Predictions of a model fitted to DFT for real and hypothetical materials (not calculations).

ML-r2SCAN gives Hg6Cr2W3O18 (space group R-3m) a below-gap reflectance of 0.179. ML-r2SCAN predicts that Al₂HgSe₄ (space group I-4, tetragonal) has a below-gap reflectance of 0.188. ML-r2SCAN gives CoMgGe2As4 (space group I-4) a below-gap reflectance of 0.344. ML-HSE06 predicts that CuMgO₂ (space group Cmcm, orthorhombic) has a below-gap reflectance of 0.120. ML-r²SCAN and HSE06 gives BaCu₂Ta₂O₈ (space group C2/c, monoclinic) a below-gap reflectance of 0.118. ML-HSE06 predicts that TaNd₃O₇ (space group Cmcm, orthorhombic) has a below-gap reflectance of 0.117. ML-r2SCAN predicts that KInO2 (space group P63/mmc) has a below-gap reflectance of 0.095. ML-HSE06 predicts that V₂CoZnO₇ (space group P2₁/c, monoclinic) has a below-gap reflectance of 0.127. ML-r2SCAN gives Sn₃PO₄F₃ (space group P1, triclinic) a below-gap reflectance of 0.090. ML-r2SCAN predicts that sodium chromate(VI) (space group Pnma, orthorhombic) has a below-gap reflectance of 0.0616. ML-HSE06 predicts that Sr3PN (space group P63/mmc) has a below-gap reflectance of 0.204. ML-HSE06 gives CaNiW₂O₈ (space group P1, triclinic) a below-gap reflectance of 0.113. ML-r2SCAN predicts that Cu₂ZnBa₉S₁₂ (space group P2₁/c, monoclinic) has a below-gap reflectance of 0.167. ML-r²SCAN and r²SCAN+rVV10 gives Ag2CdGeTe4 (space group I-4) a below-gap reflectance of 0.299. ML-r²SCAN and r²SCAN+rVV10 gives BaSr₂As₂ (space group Ibam, orthorhombic) a below-gap reflectance of 0.218. ML-HSE06 predicts that C₁₄H₂₀N₂NaO₂P (space group Cc, monoclinic) has a below-gap reflectance of 0.0557.